largely disordered BeIr on amorphous Al2O3 with 2 O/nm² between them by ML-DFT-r2SCAN (remark: a learned potential made the glass) => unrelaxed W$_{sep}$ 2.78 J/m2
amorphous ZrO$_2$/TiNb interface by ML-DFT-r2SCAN (remark: a learned potential made the glass) => unrelaxed W$_{sep}$ 4.16 J/m2
amorphous ZrO$_2$/largely disordered Al$_3$W interface by ML-DFT-r2SCAN (remark: a learned potential made the glass) => unrelaxed W$_{sep}$ 2.36 J/m2
BiGa on amorphous HfSiO4 by ML-DFT-r2SCAN (remark: a learned potential made the glass) => unrelaxed W$_{sep}$ 0.26 J/m2